Approximate values from a learned model

According to ML-DFT (r2SCAN), Sr₂Mg₂SnSi (#99) has a reflectivity at 550 nm of 54.6 %. At the ML-DFT (r2SCAN) level, Ni₂PdPt₂RhS₃ (#12) shows a reflectivity at 550 nm of 53.3 %. According to ML-DFT (r2SCAN), Ca₂Al₄GaSn₃ (#115) has a reflectivity at 550 nm of 60.4 %. According to ML-DFT (r2SCAN), SrCaZn2 (Amm2) has a reflectivity at 550 nm of 66.7 %. According to ML-DFT (r2SCAN), HfY₂IrCu₂Al₃ (#38) has a reflectivity at 550 nm of 49.1 %. At the ML-DFT (r2SCAN) level, DyLuCd₃Au₃ (#194) shows a reflectivity at 550 nm of 60.2 %. At the ML-DFT (r2SCAN) level, Sc₅SnTe₄ (#87) shows a reflectivity at 550 nm of 35.6 %. According to ML-DFT (r2SCAN), CaV₂Ir₃ (#123) has a reflectivity at 550 nm of 58.0 %. According to ML-DFT (r2SCAN), Zn6Ni4Sn5Rh15 (R-3m) has a reflectivity at 550 nm of 57.3 %. At the ML-r²SCAN+rVV10 level, YbAgBi (P63mc) shows a reflectivity at 550 nm of 46.8 %. At the ML-DFT (r2SCAN) level, Ba₄MgIn₂ (#166) shows a reflectivity at 550 nm of 48.2 %. According to ML-DFT (r2SCAN), ZnSn₂Ag₂ (#11) has a reflectivity at 550 nm of 75.7 %. At the ML-DFT (r2SCAN) level, Na5ZrMnAu5 (C2) shows a reflectivity at 550 nm of 55.2 %. According to ML-DFT (r2SCAN), SrKZn₂ (#51) has a reflectivity at 550 nm of 65.1 %. At the ML-DFT (r2SCAN) level, Cs₂Ti₉CoTe₃O₁₈ (#166) shows a reflectivity at 550 nm of 20.7 %. At the ML-DFT (r2SCAN) level, Ca₂MgZn₃Ge₄ (#102) shows a reflectivity at 550 nm of 48.2 %. At the ML-DFT (r2SCAN) level, Pt4RuRe3 (Pm) shows a reflectivity at 550 nm of 64.8 %. At the ML-DFT (r2SCAN) level, Mg₂Ru₂In (#127) shows a reflectivity at 550 nm of 52.0 %. At the ML-DFT (r2SCAN) level, Ni₂CuZnN (#123) shows a reflectivity at 550 nm of 42.4 %. According to ML-r²SCAN+U, PbCuO₃ (#221) has a reflectivity at 550 nm of 24.3 %. At the ML-DFT (r2SCAN) level, Ni₄MoIr₅ (#123) shows a reflectivity at 550 nm of 71.2 %. According to ML-DFT (r2SCAN), Sr₂Pt₃InGe₄ (#115) has a reflectivity at 550 nm of 48.8 %. At the ML-DFT (r2SCAN) level, Ca5Y35Mg8Pt32 (Pmm2) shows a reflectivity at 550 nm of 52.5 %. According to ML-DFT (r2SCAN), ScNb₂V₆W₃ (#225) has a reflectivity at 550 nm of 59.0 %.